{"compound": "Rb₂BeTlI₄F", "space_group": "C2/m, #12", "method": "ML-r2SCAN+rVV10 shifted to the HSE06 gap", "c-axis refractive index at 589 nm": 1.97}
{"compound": "GeMo₂O₈", "space_group": "Pmn2₁, #31", "method": "ML-r2SCAN shifted to the HSE06 gap", "c-axis refractive index at 589 nm": 2.14}
{"compound": "Ba6Na3In3Ge2O16", "space_group": "I-4", "method": "ML-r2SCAN shifted to the HSE06 gap", "c-axis refractive index at 589 nm": 1.87}
{"compound": "NiMoCl₆", "space_group": "R-3, #148", "method": "ML-r2SCAN+U+rVV10 shifted to the HSE06 gap", "c-axis refractive index at 589 nm": 2.40}